# A fitted model's guesses

At the ML-r²SCAN+SOC level, Sc2GeO5 (No. 62) shows a conduction-band spin splitting Δc of 0.0 meV. According to ML-DFT-r2SCAN, La6Ru2Au (No. 12) has a minimum unscreened plasma frequency of 2.29 eV.